Surrogate-model predictions

| Formula | Space group | System | Method | Remark | Result |
|---|---|---|---|---|---|
| cubic In₂O₃ | - | N_O–La_In complex | surrogate HSE06 | - | binding energy Eb (positive = bound) for neutral pair from neutral constituents -0.16 eV |
| monoclinic Ga₂O₃ | - | P_O–O_Ga complex | estimated HSE06 | - | binding energy Eb (positive = bound) for O_Ga[+1] + P_O[+4] -> (O_Ga–P_O)[+5] 3.37 eV |
| 2H-WS₂ | P6₃/mmc | Te_S–Mo_W complex | surrogate HSE06 | - | binding energy Eb (positive = bound) for Fermi energy at mid-gap -0.11 eV |
| alpha-Al₂O₃ | - | Zn_Al–P_O complex | surrogate HSE06 | shallow levels aren't counted | Ec − ε(+4/+3) 6.73 eV |
| rutile TiO₂ | P4₂/mnm | Feᵢ–Crᵢ complex | ML-HSE06 | - | binding energy Eb (positive = bound) for Crᵢ[0] + Feᵢ[0] -> (Crᵢ–Feᵢ)[0] 0.39 eV |
| wurtzite ZnO | - | Cu_Zn–C_O complex | ML-predicted HSE06 | - | binding energy Eb (positive = bound) for C_O[+3] + Cu_Zn[0] -> (C_O–Cu_Zn)[+3] 1.47 eV |
| sphalerite ZnSe | - | Ti_Zn–La_Zn complex | ML-estimated HSE06 | shallow levels aren't counted | ε(+3/+2) − Ev 0.67 eV |
| α-quartz SiO2 | P3221 | B on Si's site next to Cd on Si's site | ML-predicted HSE06 | - | binding energy Eb (positive = bound) for Fermi energy at the valence band edge 1.15 eV |
| 2H-WSe₂ | P6₃/mmc | Niᵢ–Ta_W complex | ML-estimated HSE06 | - | binding energy Eb (positive = bound) for Fermi energy at the valence band edge 0.49 eV |
| InGaZnO₄ | P2/m | W_Zn–Mg_Zn complex, ordered mixed crystal | surrogate HSE06 | - | binding energy Eb (positive = bound) for Fermi energy at the conduction band edge 0 eV |
| HfO2 | Pca21 | Lu on Hf's site next to Zr on Hf's site | surrogate HSE06 | shallow levels aren't counted | acceptor ionization energy (0/-1) 0.56 eV |
| 4H-SiC | P63mc | In on C's site next to Sc on Si's site | ML-HSE06 | shallow levels aren't counted | Ec − ε(0/-1) 1.47 eV |
| wurtzite GaN | - | Mo_Ga–Be_Ga complex | surrogate HSE06 | shallow levels aren't counted | ε(+2/+1) − Ev 1.28 eV |
| romarchite (SnO) | - | Fᵢ–Na_Sn complex | surrogate HSE06 | - | binding energy Eb (positive = bound) for Na_Sn[-1] + Fᵢ[+1] -> (Na_Sn–Fᵢ)[0] 0.81 eV |
| beta-Si₃N₄ | P6₃/m | In_Si–In_Si complex | surrogate HSE06 | shallow levels aren't counted | ε(-1/-2) − Ev 1.36 eV |
| zinc-blende GaSb | F-43m | Naᵢ–N_Sb complex | ML-estimated HSE06 | shallow levels aren't counted | ε(+1/-1) − Ev 0.61 eV |
| GeO2 | P3121 | B migration by the interstitial mechanism, α-quartz, charge +3 | ML-predicted HSE06 | - | migration barrier 0.94 eV |
| rhombohedral LaAlO₃ | R-3c | Hᵢ–Ba_La complex | ML-estimated HSE06 | - | binding energy Eb (positive = bound) for neutral pair from neutral constituents 5.25 eV |
| diamond cubic Si | Fd-3m | P_Si–C_Si complex | estimated HSE06 | - | binding energy Eb (positive = bound) for C_Si[0] + P_Si[+1] + 2 e⁻ -> (C_Si–P_Si)[-1] 0.17 eV |
| C | Fd-3m | S on C's site next to interstitial vanadium (V, which isn't a vacancy) | estimated HSE06 | - | binding energy Eb (positive = bound) for S_C[+2] + vanadiumᵢ[+2] -> (S_C–vanadiumᵢ)[+4] -3.09 eV |
| zircon-type HfSiO₄ | - | V_Si–Al_Si complex | estimated HSE06 | - | binding energy Eb (positive = bound) for Al_Si[0] + V_Si[0] -> (Al_Si–V_Si)[0] 0.74 eV |
| wurtzite AlN | P6₃mc | Ni_Al–Ca_Al complex | ML-HSE06 | - | binding energy Eb (positive = bound) for Ca_Al[0] + Ni_Al[0] -> (Ca_Al–Ni_Al)[0] 0.55 eV |
| Nb | Im-3m | He hopping between interstitial positions, bcc | ML-predicted r2SCAN | - | migration barrier 0.16 eV |
| hexagonal BN | - | Bᵢ–Ga_B complex | surrogate HSE06 | - | binding energy Eb (positive = bound) for Ga_B[0] + Bᵢ[+1] -> (Ga_B–Bᵢ)[+1] 0.65 eV |